Calculated results with some random noise added

Crystal & Space group & System & Theory & Result \\
\hline
wurtzite GaN & - & Mn atom occupying a Ga site beside Ca substituting for Ga & approximate HSE06 & Fermi-level-dependent binding energy at mid-gap 0.37 eV \\
wurtzite AlN & P63mc & S_N-Y_Al complex & approximate HSE06 & binding energy (positive if they attract) (S_N(+1) + Y_Al(0) → S_N–Y_Al(+1)) -0.37 eV \\
silicon & - & vacant Si site beside an As atom occupying a Si site & approximate HSE06 & neutral complex dissociation energy 1.48 eV \\
4H-SiC & - & Cl_C substitution next to Ga in place of one Si atom & approximate HSE06 & binding energy for Cl_C(+2) + Ga_Si(-1) → Cl_C–Ga_Si(+1) 1.78 eV \\